Approximate values from a learned model for known or invented materials

Within ML-r²SCAN+rVV10 with HSE06 band edges, P4/nmm LaCuOSe(100) on P-4m2 AlInP2(112) [zincblende (110)] is found to have a valence offset (film less substrate) of 0.29 eV.

amorphous indium-germanium-antimony-selenium (18 at.% In, 28 at.% Ge, 27 at.% Sb and 27 at.% Se) was studied in ML-r²SCAN with HSE06's shift (remark: a learned potential made the glass; this method failed a lab check), where its predicted Tauc gap equals 0.27 eV.

the (111) cubic Sc₂ZrAg surface (Fm3̄m) was studied in ML-RPBE, where its adsorption energy of S by RPBE equals -3.62 eV.

amorphous Mg69Si17Ta14 oxide was studied in ML-DFT (r2SCAN) (remark: a learned potential made the glass), where its formation energy equals -2.92 eV/atom.